Rough figures, taken from calculations and perturbed at random

approximate HSE06 run on β-Ga2O3, vacancy left by a missing Ga atom immediately neighbouring a single Ti atom replacing Ga (remark: v_Ga can rearrange into a lower defect) finished: neutral binding energy = 2.82 eV
approximate HSE06 run on HfZrO4 in Pc, nearest-neighbour configuration of one C atom in place of a host O atom and the Y-on-Zr substitution, an ordered alloy finished: complex binding energy for total charge -3 = -0.73 eV